Surrogate-model predictions for known or invented materials (not first-principles results).

We ran ML-DFT-r2SCAN on Nd2Hg5 (Ibam, #72) and found that its bulk modulus is 63 GPa.

We ran ML-DFT-HSE06 on H_{i} in Mg2Pt3O8 (P63mc, #186) (remark: further charges may be stable) and found that its (+1/0) CTL above the VBM is 1.88 eV.

When rhombohedral Al2O3(01-12) on a tetragonal ScVO4(100) substrate is calculated with ML-r²SCAN+rVV10 (remark: this method failed a lab check), the work per unit area to separate the interface into two free surfaces is 1.39 J/m².

We ran ML-DFT-r2SCAN on a Ra2Y2MgTi3O12(001) slab (P-1, #2) and found that its E_vac − E_VBM is 4.16 eV.

When GaN covered by Sn0.9Er0.1O1.67N0.19 is calculated with ML-r²SCAN with hybrid band edges (remark: a learned potential made the glass; this method failed a lab check; 4f levels left out), the electron injection barrier is -0.94 eV.

We ran ML-r²SCAN+rVV10 with HSE06 band edges on phosphorene monolayer in contact with TiSe2 (remark: this method failed a lab check) and found that its n-type Schottky barrier is 1.27 eV.

We ran ML-HSE06 + SOC on the In0.375Al0.1875Ga0.4375As–In0.0625Al0.0625Ga0.875As heterointerface on a (001) In0.25Al0.75As substrate (remark: this method failed a lab check) and found that its valence band step from In0.0625Al0.0625Ga0.875As to In0.375Al0.1875Ga0.4375As is -0.10 eV.

We ran ML-r²SCAN with HSE06's shift on glassy Hf25.9Y7Ti5.8O36.2N25.1 (remark: a learned potential made the glass; this method failed a lab check) and found that its estimated Tauc optical gap is 3.22 eV.

We ran an ML model of the study of adsorption in HSE06 (starting from r²SCAN+rVV10's structures) on a La6Ir2O(010) slab (P21/c, #14) and found that its E_ads of CO (HSE06) is -2.14 eV.

When CaCu5As3 (Cmcm) is calculated with ML-DFT-r2SCAN, the plasma energy ħω_p is 3.37 eV.

We ran ML-r²SCAN+U on K7Mn7V7Fe11O44 (Pnma, #62) and found that its elastic shear modulus is 51 GPa.

We ran ML-DFT-r2SCAN on Ag16BiB15O32 (P1, #1) and found that its bulk modulus is 53 GPa.

We ran ML-DFT-PBEsol on a Mo5Zn3(210) slab (I4/mcm, #140) and found that its vacuum work function is 4.48 eV.

We ran ML-DFT-r2SCAN on RbAs6Hf15N12 (P-31m) and found that its elastic shear modulus is 38.0 GPa.

We ran ML-r²SCAN+rVV10 on NbS2Cl2 (P-1, #2) (remark: without LO-TO splitting) and found that its highest phonon wavenumber at q = 0 (without LO–TO splitting) is 576 cm⁻¹.

When a Ca2IrZn(102) slab (Pmm2, #25) is calculated with ML-DFT-r2SCAN, the vacuum work function is 2.94 eV.